These calculated values have been blurred a little, so none is exact

compound  space group  system  method  remark  result
monoclinic HfO2  P21/c  N on O's site next to N on O's site  approximate HSE06  -  binding energy (positive if they attract) (Fermi level at the conduction band's bottom) -0.35 eV
wurtzite GaN  P63mc  Fe on Ga's site next to P on N's site  approximate HSE06  -  binding energy (positive if they attract) (Fe_Ga(0) + P_N(0) → Fe_Ga–P_N(0)) -0.02 eV
4H-SiC  -  S-vacancy pair (S_C–V_C)  approximate HSE06  S_C–v_C(+4) may not be converged  binding energy (positive if they attract) (Fermi level at the valence band's top) -1.32 eV